# ML estimates for materials that may not exist

compound  symmetry  functional  vibrational free energy (298 K) [meV/atom]
Y₂Zr₃Rh₄ intermetallic  P2₁/c, No. 14  ML-r2SCAN  -40
CsRbH2O2F2  P212121  ML-r2SCAN  57
CdIn₂Si₃Ge₄As₁₀  I4̄2m, No. 121  ML-r2SCAN+rVV10  -19
Cu21GeAu7Se15  Pnma  ML-r2SCAN  -51
calcium molybdenum nitride Ca₃MoN₃  C2, No. 5  ML-r2SCAN  24
potassium lead zinc chloride K₈Pb₃ZnCl₁₆  C2/m, No. 12  ML-r2SCAN+rVV10  -51
lanthanum zirconium oxide La₂ZrO₅  Pnma, No. 62  ML-r2SCAN  21
Co₆Ag₃Rh₇S₆F₂₄  P2, No. 3  ML-r2SCAN+U  11
V₃Cu₉Se₄S₈  P1̄, No. 2  ML-r2SCAN  -11
LiCa₆TbGeC₉  P4mm, No. 99  ML-r2SCAN  39
NaGdTi2O6  Pmc21  ML-r2SCAN+U  37
MgMn₃NiSnO₉  C2/c, No. 15  ML-r2SCAN+U  50
potassium mercury fluoride K₂HgF₄  I4/mmm, No. 139  ML-r2SCAN  -39
strontium copper tantalum oxide Sr₆CuTa₂O₁₂  C2/m, No. 12  ML-r2SCAN  15
Cu₂MoSiTe₄  I4̄2m, No. 121  ML-r2SCAN+rVV10  -32
Si₆Te₃Se₄S₂  Cc, No. 9  ML-r2SCAN+rVV10  -16